Estimates for ideal, clean interfaces

| formula | theory | remark | work of separation [J/m²] |
|---|---|---|---|
| P63/mmc Ti2GaN(0001) on P63/mmc Co(0001) | surrogate r2SCAN+rVV10 | - | 5.3 |
| F-43m InSb(110) on Pnma BaH2(011) | surrogate r2SCAN+rVV10 | - | 0.9 |
| Cu(111) on HfGeO4(112) (scheelite structure) | surrogate r2SCAN+rVV10 | this method failed a lab check: a work of adhesion's change between two substrates | 1.6 |
| I41/a SrWO4(001)/I4/mcm KN3(001) | surrogate r2SCAN+rVV10 | - | 0.5 |
| Fm-3m Cu(100)/P-3m1 Ti2O(0001) | surrogate r2SCAN+rVV10 | - | 4.3 |
| Ce(111) on SiC(10−10) (4H structure) | surrogate r2SCAN+rVV10 | this method failed its lab check | 3.6 |
| Ru(0001)/B-terminated aluminium diboride-structured MgB2(0001) | surrogate r2SCAN+rVV10 | this method has passed no lab check, and failed one on pairs that react | 5.7 |
| R-3m Ba3Nb2O8(0001)/P4/mbm RbAlF4(100) | surrogate r2SCAN+rVV10 | - | 0.5 |
| P6/mmm TaB2(10-11)/Pnma SrCaSi(001) | surrogate r2SCAN+rVV10 | this method failed a lab check: work of separation | 1.8 |
| P63/mmc Re(10-10)/Fm-3m LaSb(100) | surrogate r2SCAN+rVV10 | - | 2.6 |
| Pm-3m ZrRu(111) on R-3m RbSmO2(0001) | surrogate r2SCAN+rVV10 | this method failed a lab check: work of separation | 0.6 |
| Fm-3m Mg2Sn(111)/F-43m ZnSe(111)B | surrogate r2SCAN+rVV10 | - | 1.3 |
| P4/nmm TaMoN(001)/P-3m1 Ta2C(0001) | surrogate r2SCAN+rVV10 | - | 3.1 |
| P42/mnm CoGa3(111)/P6/mmm LaGa2(0001) | surrogate r2SCAN+rVV10 | - | 2.6 |
| R-3m NaRhO2(10-14)/I4/mmm Ba2PbO4(001) | surrogate r2SCAN+rVV10 | - | 0.9 |
| Pnma ZrPtGe(101)/Fm-3m Al(100) | surrogate r2SCAN+rVV10 | - | 3 |
| P-3m1 Ag2F(10-10)/P4/mmm TiAl(101) | surrogate r2SCAN+rVV10 | - | 3.2 |
| CuAu(101)/rhombohedral perovskite-structured LaAlO3(11−20) | surrogate r2SCAN+rVV10 | this method failed a lab check: a work of adhesion's change between two substrates | 1.2 |
| I4/mmm TiGa3(112)/P4/mmm TaRu(111) | surrogate r2SCAN+rVV10 | - | 3.9 |
| Pnma IrGe(001)/Pm-3m TbZn(100) | surrogate r2SCAN+rVV10 | - | 3.7 |
| Cmcm ScSi(010) on I4/mcm Ni2B(110) | surrogate r2SCAN+rVV10 | - | 3.8 |
| Im-3m Mo(110)/Cmce KO(111) | surrogate r2SCAN+rVV10 | this method failed a lab check: work of separation | 0.5 |
| P63/mmc PdTe(10-10)/Pnma SrHfO3(010) | surrogate r2SCAN+rVV10 | this method failed a lab check: work of separation | 0.6 |
| Pm-3m KMgF3(110) on Fd-3m ZnAl2O4(110) | surrogate r2SCAN+rVV10 | - | 2.1 |